Estimated by a model fitted to DFT

## diamond cubic Si (Fd-3m), Zn on Si's site next to interstitial Cl
surrogate DFT-HSE06 results
complex binding energy for Zn_Si^× + Cl_i^• ⇌ (Zn_Si–Cl_i)^• (positive means attraction): 1.24 eV

## 4H-carborundum (No. 186), pair made of Si-site Mg and Si-site Zn
ML-predicted DFT-HSE06 results
complex binding energy for Mg_Si′ + Zn_Si′ ⇌ (Mg_Si–Zn_Si)′′ (positive means attraction): 0.01 eV

## monoclinic hafnium(IV) oxide, pair made of Hf-site Fe and Hf-site Na
estimated DFT-HSE06 results
complex binding energy for Fermi level at the host's own trapped hole's level (positive means attraction): -0.05 eV

## ZrO2 (P21/c), Ag migration by the interstitial mechanism, monoclinic, charge 0
estimated DFT-r2SCAN results
migration barrier: 2.01 eV